compound & functional & remark & result \\
\hline
non-crystalline Si38As11Se43Te8 & ML-r2SCAN+D3 & a learned potential made the glass & estimated band gap excluding tail states 1.91 eV \\
non-crystalline Si0.53Al0.24Sc0.23O1.636N0.086 & ML-HSE06 & a learned potential made the glass & estimated band gap including tail states 5.00 eV \\
non-crystalline 24.8Ta2O5-45SiO2-21.7Y2O3-8.5Al2O3 (mol%) & ML-HSE06 & a learned potential made the glass & estimated band gap including tail states 5.14 eV \\
amorphous Si16S84 & ML-r2SCAN+D3 & a learned potential made the glass & estimated band gap excluding tail states 2.70 eV \\